Predictions of a model fitted to DFT for possibly hypothetical materials.

BaFe3O8 (P21/m), (010) surface | ML-r²SCAN | ionization potential (IP) 5.64 eV
sodium platinum bromide (Na$_{2}$PtBr$_{4}$) (No. 139), (001) slab | ML-r2SCAN+rVV10 | ionization potential (IP) 5.58 eV
cesium thallium manganese chloride (CsTlMnCl$_{4}$) (No. 129), (100) slab | ML-r2SCAN+U+rVV10 | ionization potential (IP) 6.14 eV
Cs2Rb4Be3Ge3Te12 (P4/mbm), (100) surface | ML-r2SCAN+rVV10 | ionization potential (IP) 4.63 eV
barium yttrium antimonide (Ba$_{3}$YSb$_{3}$) (No. 15), (110) slab | ML-r²SCAN | ionization potential (IP) 3.19 eV
BaSi2O5 (C2/c), (001) surface | ML-r2SCAN+rVV10 | ionization potential (IP) 5.05 eV
ClF$_{3}$GeSn (No. 198), (100) slab | ML-r2SCAN+rVV10 | ionization potential (IP) 6.71 eV
CsScSeTe (No. 186), (10$\bar{1}$0) slab | ML-r2SCAN+rVV10 | ionization potential (IP) 3.99 eV
Li2ScGaSe4 (I-42m), (100) surface | ML-r²SCAN | ionization potential (IP) 6.41 eV
sodium erbium oxide (NaErO$_{2}$) (No. 166), (10$\bar{1}$4) slab | ML-r²SCAN (remark: 4f levels left out) | ionization potential (IP) 4.65 eV
ordered Sn$_{0.75}$Ge$_{0.25}$WO$_{4}$ (No. 146), (10$\bar{1}$1) slab | ML-r²SCAN | ionization potential (IP) 6.49 eV
dysprosium(III) oxide (No. 62), (100) slab | ML-r²SCAN (remark: 4f levels left out) | ionization potential (IP) 6.39 eV